Surrogate-model predictions

1. trigonal TiTe2(0001)/tetragonal CoPt(100) interface: ML-estimated r2SCAN+rVV10 work of separation 1.49 J/m²
2. hexagonal Ti2InN(0001)/L12 VRh3(111) interface: ML-estimated r2SCAN+rVV10 work of separation 5.5 J/m²
3. cubic PbTiO3(110)/SiO2(100) [P41212] interface: ML-estimated r2SCAN+rVV10 work of separation 2.75 J/m²
4. P6/mmm ZrB2(0001) on Fm-3m LaN(100): ML-estimated r2SCAN+rVV10 (remark: this method failed a lab check: work of separation) work of separation 2.09 J/m²